* arsenene monolayer contacted by Au(110): ML-r2SCAN+rVV10 with HSE06 band edges (remark: this method failed a lab check) electron barrier height 0.6 eV
* NpZn3Te3As5 in R-3: ML-DFT-r2SCAN ΔE$_f$ -0.4 eV atom⁻¹
* La$_{0.6}$Sc$_{0.4}$O$_{1.5}$ in contact with MoSe$_2$ monolayer: ML-r2SCAN with hybrid band edges (remark: a learned potential made the glass; this method failed a lab check) conduction band discontinuity (La$_{0.6}$Sc$_{0.4}$O$_{1.5}$ minus MoSe$_2$) 3.3 eV
* interface of InAs with In$_{0.875}$Al$_{0.0625}$Ga$_{0.0625}$P, coherently strained to (110)-oriented In$_{0.875}$Al$_{0.125}$As: ML-HSE06+SOC (remark: this method failed a lab check) ΔE$_v$ (InAs relative to In$_{0.875}$Al$_{0.0625}$Ga$_{0.0625}$P) 0.4 eV